# Estimates from a network trained on simulations for possibly hypothetical materials (not simulated directly)

Crystal & Symmetry & System & Functional & Result \\
\hline
La6Ni3Hf & Amm2 & - & ML-DFT (r2SCAN) & plasma frequency 2.26 eV \\
Hg3BeSe4 & I-42m & neutral selenium monovacancy (V_Se), Se-rich & ML-DFT (r2SCAN) & formation energy 1.48 eV \\
Cs2RbCaBr8 & I-4m2 & - & ML-hybrid DFT (HSE06) & predicted band gap 0.20 eV \\
Sc3AsSe3 & P6_3/m & - & ML-DFT (r2SCAN) & phonon-limited resistivity at 300 K 62 μΩ cm \\
Sr2Zn5Sn3 & Ibam & (100)-oriented surface & ML-DFT (r2SCAN) & surface energy 0.73 J/m² \\
B2Se2S & C2/m & at 300 K & ML-r2SCAN+rVV10 & isotopically pure lattice thermal conductivity 17.3 W/(m K) \\
Cu3GeO4 & I-42m & - & ML-r2SCAN+U & shear modulus 29.2 GPa \\
CuAl2Co3S8 & R3m & at 300 K & ML-DFT (r2SCAN) & isotopically pure lattice thermal conductivity 15.1 W/(m K) \\